A fitted model's guesses for possibly hypothetical materials.

MoNi3/In2AsP (001) Schottky junction; ML-DFT (r2SCAN); interface energy: 0.45 J/m^2
Mn6Zn3Si2GeN12 (P1); ML-hybrid DFT (HSE06); optical dielectric constant: 7.06
junction between AlN and In0.25Al0.4375Ga0.3125N, strained to AlN (0001); ML-HSE06 + spin-orbit coupling (remark: this method failed a lab check); valence band discontinuity ΔEv (positive if higher in AlN): -0.86 eV
Ba2InMnO6 (Fm-3m); ML-hybrid DFT (HSE06); estimated bandgap: 0.00 eV